1. R-3m NaScO<sub>2</sub> (10-14) covered by Fm-3m Cu (110): ML-r²SCAN+rVV10 with HSE06 band edges (remark: this method failed a lab check) electron barrier height 2.16 eV
2. Zn<sub>2</sub>Be<sub>3</sub>Se<sub>5</sub> (Cmc2<sub>1</sub>): ML-DD-r²SCANH with spin-orbit coupling estimated bandgap energy 4.11 eV
3. PdTe<sub>2</sub>/ZnSe (001): ML-DFT-r2SCAN interfacial energy σ 0.71 J/m^2
4. In<sub>0.75</sub>Ga<sub>0.25</sub>As/In<sub>0.5</sub>Al<sub>0.5</sub>As heterojunction on a (001) GaAs substrate: ML-HSE06+SOC (remark: this method failed a lab check) valence-band offset (In<sub>0.75</sub>Ga<sub>0.25</sub>As minus In<sub>0.5</sub>Al<sub>0.5</sub>As) 0.37 eV
5. UPu<sub>4</sub>S<sub>10</sub> (I4/m): ML-DFT-r2SCAN ω<sub>p</sub> 0.59 eV
6. TaNi<sub>2</sub>TeSe (R3): ML-PBEsol+SOC electrical resistivity at 300 K 84 μΩ cm
7. NbAl<sub>3</sub>/Si (111), with interfacial Te: ML-DFT-r2SCAN interfacial energy σ 1.39 J/m^2
8. amorphous Hf71S29 oxide: ML-DFT-r2SCAN (remark: a learned potential made the glass) DC dielectric constant 12.6
9. Ti<sub>5</sub>AlTe<sub>4</sub> (I4/m): ML-DFT-r2SCAN electrical resistivity at 300 K 84 μΩ cm
10. NiSnF<sub>6</sub> (R-3): ML-DFT-r2SCAN high-frequency dielectric constant 2.36
11. Li8Cu3HgGe4 (P-43m): ML-r²SCAN+rVV10 bulk elastic modulus 67 GPa
12. Pbcn FeAl<sub>3</sub>Si<sub>2</sub> (001) deposited on Fm-3m BaSe (100): ML-r²SCAN+rVV10 (remark: this method failed a lab check) ideal work of separation 0.95 J/m^2
13. V<sub>2</sub>AlC (P6<sub>3</sub>/mmc): ML-r²SCAN, from the Fermi surface average unscreened plasma frequency 4.06 eV
14. Zr<sub>5</sub>Si<sub>3</sub>SnPd<sub>4</sub> (Cmmm), (010)-oriented surface: ML-DFT-r2SCAN surface energy 1.50 J/m^2
15. 1L HfS<sub>2</sub> in contact with ZrSiSe: ML-r²SCAN+rVV10 work of adhesion W<sub>adh</sub> for rigid separation 0.25 J/m^2
16. LaPd3 on GaN(10-10): ML-r²SCAN with HSE06 band edges (remark: this method failed a lab check) electron barrier height 1.10 eV
17. Zr<sub>3</sub>Cu<sub>4</sub>Si<sub>2</sub>/AlGaAs<sub>2</sub> (110): ML-r²SCAN with HSE06 band edges (remark: this method failed a lab check) electron barrier height 0.72 eV
18. TiGeO4 (C2/m), N on O's site: ML-r²SCAN+rVV10 with HSE06 band edges (remark: further charges may be stable) (0/-1) CTL above the VBM 2.00 eV
19. Lu<sub>3</sub>Zn<sub>11</sub> (Immm), (123)-oriented surface: ML-RPBE RPBE adsorption energy of OH -1.41 eV
20. Si<sub>28</sub>Fe<sub>4</sub>C<sub>31</sub> (P-43m): ML-DFT-r2SCAN electronic dielectric permittivity ε<sub>el</sub> (r2SCAN meta-GGA) 8.0
21. Cu (Fm-3m), Mg as a dilute alloying solute: ML-DFT-r2SCAN solution energy relative to the elemental solute 0.07 eV
22. amorphous Sc37Hf35La28 oxide: ML-DFT-r2SCAN (remark: a learned potential made the glass) DC dielectric constant 21.7
23. CuAu (101)/fluorite-type BaF<sub>2</sub> (110): ML-r²SCAN+rVV10 (remark: this method failed a lab check) ideal work of separation 0.41 J/m^2
24. Pt<sub>3</sub>Ga<sub>2</sub>S<sub>2</sub> (R-3m), (10-110)-oriented surface: ML-r²SCAN+D4 work function 4.99 eV